Machine-learning estimates, not calculations

Compound	Theory	Interfacial work of separation [J/m^2]
ScN(100) (Fm-3m) on a ScNbO4(010) (P2/c) substrate	ML-predicted r2SCAN+rVV10	1.1